These calculated values have been blurred a little, so none is exact.

Next is the hafnium–zirconium complex (Hf$_{Al}$–Zr$_{Al}$) in α-aluminium oxide (R$\bar{3}$c, No. 167), where approximate PBE0 puts the pairing energy ((Hf$_{Al}$–Zr$_{Al}$)$^{••}$ formed from Hf$_{Al}^{•}$ + Zr$_{Al}^{•}$, positive if bound) at -0.30 eV.
Within approximate HSE06, the pairing energy (Fermi level at the conduction band minimum, positive if bound) for the hafnium–silicon complex (Hf$_{Ga}$–Si$_{Ga}$) in β-gallia comes to about -0.55 eV.
Note that the approximate HSE06 pairing energy ((Sn$_{Ga}$–O$_{i}$)$^{•}$ formed from Sn$_{Ga}^{•}$ + O$_{i}^{×}$, positive if bound) for Sn on Ga's site next to interstitial O in beta-Ga2O3 (C2/m) (remark: Sn_Ga–O_i(+1) is lower with its parts further apart) is 0.27 eV.
What does approximate PBE0 give for the pairing energy ((C$_{O}$–Fe$_{Ga}$)′ formed from C$_{O}$′ + Fe$_{Ga}^{×}$, positive if bound) of C on O's site next to Fe on Ga's site in beta-Ga2O3 (C2/m)? -0.04 eV.
Using approximate HSE06, we find that the pairing energy ((F$_{O}$–H$_{i}$)$^{••}$ formed from F$_{O}^{•}$ + H$_{i}^{•}$, positive if bound) for the fluorine–hydrogen complex (F$_{O}$–H$_{i}$) in zircon-type ZrSiO$_{4}$ is -0.28 eV.
For the carbon–fluorine complex (C$_{O}$–F$_{O}$) in bixbyite indium sesquioxide (Ia$\bar{3}$, No. 206), the pairing energy (Fermi level at the conduction band minimum, positive if bound) at the approximate HSE06 level of theory is about 0.45 eV.
Approximate HSE06 pairing energy ((As$_{Si}$–Hf$_{Si}$)$^{•}$ formed from As$_{Si}^{•}$ + Hf$_{Si}^{×}$, positive if bound) for the arsenic–hafnium complex (As$_{Si}$–Hf$_{Si}$) in α-quartz silicon dioxide (P3$_{2}$21, No. 154): 0.39 eV.
The approximate HSE06 value of the pairing energy ((Cu$_{Zn}$–F$_{O}$)$^{•}$ formed from Cu$_{Zn}^{×}$ + F$_{O}^{•}$, positive if bound) for the copper–fluorine complex (Cu$_{Zn}$–F$_{O}$) in wurtzite zinc(II) oxide is about 0.54 eV.
The short answer is that the approximate HSE06 pairing energy ((Si$_{C}$–Sn$_{C}$)′′ formed from Si$_{C}^{×}$ + Sn$_{C}^{×}$ + 2 e⁻, positive if bound) for Si on C's site next to Sn on C's site in C (Fd-3m) (remark: Si_C–Sn_C(-2) may not be converged) is about -1.49 eV.
Approximate PBE0 puts the pairing energy ((C$_{B}$–C$_{B}$)$^{•}$ formed from C$_{B}^{×}$ + C$_{B}^{•}$, positive if bound) for the carbon–carbon complex (C$_{B}$–C$_{B}$) in c-boron nitride at 0.30 eV.
This section concerns Hf on Ge's site next to a vacancy of Ge in α-quartz GeO2 (P3121) (remark: v_Ge can rearrange into a lower defect), whose pairing energy ((Hf$_{Ge}$–V$_{Ge}$)′ formed from Hf$_{Ge}^{×}$ + V$_{Ge}$′, positive if bound) in approximate PBE0 is 2.9 eV.
With the approximate r2SCAN functional, the pairing energy ((Mg$_{B}$–H$_{i}$)$^{•}$ formed from Mg$_{B}^{×}$ + H$_{i}^{•}$, positive if bound) for the magnesium–hydrogen complex (Mg$_{B}$–H$_{i}$) in h-boron nitride works out to 2.25 eV.
